Formula & Space group & Functional & Remark & ω_max(Γ) [cm^-1] \\
\hline
Cs3NaGdPbF11 & P-1, No. 2 & ML-r2SCAN & without LO-TO splitting & 509 \\
KV(SO4)2 & C2/m, No. 12 & ML-r²SCAN+U & without LO-TO splitting & 1295 \\
TaCrCo6 & Fm-3m, No. 225 & ML-r2SCAN & without LO-TO splitting & 295 \\
CaIn2Te4 & R-3m, No. 166 & ML-r²SCAN+rVV10 & without LO-TO splitting & 227 \\
Mg4SnSe5 & P-1, No. 2 & ML-r²SCAN+rVV10 & without LO-TO splitting & 271 \\
Ca5Si4 & C2/m, No. 12 & ML-r2SCAN & without LO-TO splitting & 385 \\
TlZrSnF7 & Pmna, No. 53 & ML-PBE0 & without LO-TO splitting & 578 \\
ordered Cs0.25Rb0.5K0.25Au & R-3m, No. 166 & ML-r²SCAN+rVV10 & without LO-TO splitting & 135 \\
Ba4CaU3O12 & C2/m & ML-r²SCAN+rVV10 & without LO-TO splitting & 711 \\
Ba2BeP2 & Ibam & ML-r2SCAN & without LO-TO splitting & 453 \\
Zn3Ru2O7 & Cmc2_1, No. 36 & ML-PBEsol+U & without LO-TO splitting & 674 \\
Sr2BO4 & I4/mmm, No. 139 & ML-r2SCAN & without LO-TO splitting & 1050 \\
ordered MgIn0.25Ga1.75Te4 & P-4, No. 81 & ML-r2SCAN & without LO-TO splitting & 268 \\
Sr3Bi2TeO9 & P-3c1, No. 165 & ML-r2SCAN & without LO-TO splitting & 694 \\
PbFCl-type GdOCl & - & ML-r2SCAN & without LO-TO splitting & 507 \\
AgScP2Se6 & P-31c, No. 163 & ML-r²SCAN+rVV10 & without LO-TO splitting & 470 \\